Predictions of a model fitted to DFT for real and hypothetical materials (not simulated directly).

When Ga20Sb15Sr8Zn5 (Pmmm, orthorhombic) is calculated with ML-r2SCAN meta-GGA, the bare intraband plasma frequency ħω_p is 2.3 eV.